Estimates from a network trained on simulations.

When LaZn3 (space group Pnma, No. 62) is calculated with ML-r2SCAN, the electrical resistivity at 300 K is 106 μΩ-cm.
When CaYIn2Cu4 (space group P-42m) is calculated with ML-r2SCAN, the electrical resistivity at 300 K is 19.3 μΩ-cm.
We ran ML-r2SCAN on CeZn3 (space group Fm-3m, No. 225) and found that its electrical resistivity at 300 K is 23.7 μΩ-cm.
We ran ML-r2SCAN on CaAlSi2 (space group P-3m1, No. 164) and found that its electrical resistivity at 300 K is 40.8 μΩ-cm.
When ScSb2Ni (space group Cmcm, No. 63) is calculated with ML-r2SCAN, the electrical resistivity at 300 K is 34.7 μΩ-cm.
We ran ML-r2SCAN on Sc4InS3 (space group I4/mmm) and found that its electrical resistivity at 300 K is 30.4 μΩ-cm.
We ran ML-r2SCAN on Sc2Pd5Bi3 (space group Cm, No. 8) and found that its electrical resistivity at 300 K is 64 μΩ-cm.
We ran ML-r2SCAN on MnPt12In3 (space group Im-3m, No. 229) and found that its electrical resistivity at 300 K is 22.5 μΩ-cm.
We ran ML-r2SCAN on KSi7 (space group R-3m, No. 166) and found that its electrical resistivity at 300 K is 38.5 μΩ-cm.
We ran ML-PBEsol on Fe2Ga2P (space group P-3m1, No. 164) and found that its electrical resistivity at 300 K is 38.5 μΩ-cm.
When gamma-brass Co2Zn11 is calculated with ML-r2SCAN, the electrical resistivity at 300 K is 21.9 μΩ-cm.
When MgZrZnFe2 (space group Pnma, No. 62) is calculated with ML-r2SCAN, the electrical resistivity at 300 K is 69 μΩ-cm.
We ran ML-PBEsol on Sc3B5Bi (space group Pbcn, No. 60) and found that its electrical resistivity at 300 K is 22.8 μΩ-cm.
When LiAl4Ge19 (space group Pmma) is calculated with ML-PBEsol+SOC, the electrical resistivity at 300 K is 42.0 μΩ-cm.
When Ca3AgAu3 (space group I4/m) is calculated with ML-r2SCAN, the electrical resistivity at 300 K is 17.2 μΩ-cm.
We ran ML-r2SCAN on SrPdAl2 (space group Cmcm) and found that its electrical resistivity at 300 K is 19.0 μΩ-cm.
When Ca2AgGa6 (space group C2/m, No. 12) is calculated with ML-PBEsol, the electrical resistivity at 300 K is 25.3 μΩ-cm.
When Hf3Al3V10B24 (space group Pbam, No. 55) is calculated with ML-r2SCAN, the electrical resistivity at 300 K is 29.9 μΩ-cm.
When HfTaB4 (space group P6/mmm, No. 191) is calculated with ML-r2SCAN, the electrical resistivity at 300 K is 7.5 μΩ-cm.
When Hf2CAs (space group P63/mmc) is calculated with ML-r2SCAN, the electrical resistivity at 300 K is 24.6 μΩ-cm.
When Ru8W (space group I4/mmm, No. 139) is calculated with ML-PBEsol, the electrical resistivity at 300 K is 14.1 μΩ-cm.
We ran ML-r2SCAN on LuScTe2 (space group R-3m, No. 166) and found that its electrical resistivity at 300 K is 55 μΩ-cm.
We ran ML-r2SCAN on YAu2Al2 (space group P4/nmm, No. 129) and found that its electrical resistivity at 300 K is 18.9 μΩ-cm.
We ran ML-r2SCAN on Sc4NS3 (space group P4/mmm, No. 123) and found that its electrical resistivity at 300 K is 38.1 μΩ-cm.
We ran ML-PBEsol+SOC on MnNb3 (space group Immm, No. 71) and found that its electrical resistivity at 300 K is 37.1 μΩ-cm.
We ran ML-PBEsol on K5Se4 (space group P63/mmc, No. 194) and found that its electrical resistivity at 300 K is 74 μΩ-cm.
We ran ML-r2SCAN on TmIrIn (space group P-62m, No. 189) and found that its electrical resistivity at 300 K is 54 μΩ-cm.
When V3Mn4Al (space group Pmmm, No. 47) is calculated with ML-PBEsol, the electrical resistivity at 300 K is 27.6 μΩ-cm.
When Ce2ScAl5Zn2Pt6 (space group P63/mmc, No. 194) is calculated with ML-r2SCAN, the electrical resistivity at 300 K is 34.5 μΩ-cm.
We ran ML-r2SCAN on PtTi2Zn4Al (space group P4/mmm, No. 123) and found that its electrical resistivity at 300 K is 29.1 μΩ-cm.
We ran ML-r2SCAN on MgCoSb (space group F-43m) and found that its electrical resistivity at 300 K is 23.3 μΩ-cm.
We ran ML-r2SCAN on Mg2Zn2Ag3Rh3 (space group P63/mmc, No. 194) and found that its electrical resistivity at 300 K is 13.5 μΩ-cm.